# Estimates from a network trained on simulations for possibly hypothetical materials (not calculations)

compound & space group & case & theory & remark & result \\
\hline
melt-quenched amorphous Al0.68Sc0.2Y0.12O1.5 & - & - & ML-r2SCAN+rVV10 & a learned potential made the glass & ρ 3.57 g/cm³ \\
B1 Na2 O3 Rb1 & Pmmn, #59 & B-on-Na antisite & ML-r2SCAN with HSE06 band edges & further charges may be stable & charge-state transition level (0/1-) referenced to the VBM 4.70 eV \\
Nb2 O5 Sb1 & Cmcm, #63 & (0 2 3) surface plane & ML-r2SCAN & - & workfunction 4.11 eV \\
amorphous Ti37Al32Ta31 oxide & - & - & ML-r2SCAN & a learned potential made the glass & predicted energy gap including band tails 3.14 eV \\
melt-quenched amorphous TiO2-doped La2O3 (14.8 mol% TiO2) & - & - & ML-r2SCAN+rVV10 & a learned potential made the glass & ρ 6.10 g/cm³ \\
PbS (100) on top of AlP (100) & - & - & ML-r2SCAN+rVV10 with HSE06 band edges & - & E_v(PbS) - E_v(AlP) 0.57 eV \\
film of ZnSe (110) on hexagonal MoTe2 (0001) & - & - & ML-r2SCAN+rVV10 & this method failed a lab check & interface separation energy 0.25 J m⁻² \\
BL Sb2CS2 & - & - & ML-r2SCAN+rVV10 & this method failed a lab check & separation work 0.320 J m⁻² \\
Al1 Dy1 Rh1 & Pnma, #62 & (0 1 1) surface plane & ML-r2SCAN & - & workfunction 3.12 eV \\
Pm-3m RuAl(100) on Cmc21 Mg2PN3(100) & - & - & ML-r2SCAN+rVV10 with HSE06 band edges & this method failed a lab check & n-SBH 3.08 eV \\
Co2 Mg1 Sb2 & I4/mmm, #139 & - & ML-r2SCAN & - & shear modulus 28.1 GPa \\
I1 Pr1 Se1 & P-1, #2 & (1 -1 0) surface plane & ML-r2SCAN+rVV10 & 4f levels left out & ionization potential 6.22 eV \\
c-BN (001) covered by Cr3Ge & - & - & ML-r2SCAN & - & energy per unit interface area 4.40 J m⁻² \\
Ag4 Ga3 La8 Sb1 & R3m, #160 & - & ML-HSE06 & - & predicted VBM–CBM gap 0.00 eV \\
Ni6 Sn4 Tb1 & P2/c, #13 & - & ML-r2SCAN, quasi-harmonic to first order & - & average linear CTE at 300 K (r2SCAN) 13.7 10⁻⁶/K \\
Al1 As16 B12 Ga3 & P-43m, #215 & As vacancy & ML-r2SCAN+rVV10 with HSE06 band edges & further charges may be stable & charge-state transition level (1+/0) referenced to the VBM 0.50 eV \\
amorphous Ge21Te14Se65 & - & - & an ML model of a learned potential & - & ρ 4.23 g/cm³ \\
Ga1 N4 Ti1 & Fmm2, #42 & - & ML-r2SCAN & - & shear modulus 66 GPa \\
InxGa1−xAs (x = 0.5)/In0.6875Ga0.3125As0.625Sb0.375 heterojunction, pseudomorphic on GaAs(001) & - & - & ML-HSE06 + spin-orbit coupling & this method failed a lab check & E_v(In0.5Ga0.5As) - E_v(In0.6875Ga0.3125As0.625Sb0.375) -0.60 eV \\
Th2Zr4Bi2O15 & P2/m & - & ML-HSEsol & - & E_f -3.19 eV atom⁻¹ \\
Ge2 Si13 V33 & F222, #22 & neutral vanadium vacancy, μ_V at the V-rich limit & ML-r2SCAN & - & E_form 0.67 eV \\
melt-quenched amorphous ZnO-TeO2-Al2O3 (21.1 mol% TeO2 and 5.3 mol% Al2O3, balance ZnO) & - & - & ML-r2SCAN & a learned potential made the glass & static relative permittivity ε_r 13.5 \\
Hg3 Sn3 Th2 & Pmmm, #47 & - & ML-r2SCAN & - & bulk modulus K 76 GPa \\
Bi1 Cu1 Pt1 Se3 & P212121, #19 & substitutional Ni impurity at the Cu site & ML-DD-RSH-CAM & further charges may be stable & charge-state transition level (1+/0) referenced to the VBM 0.83 eV \\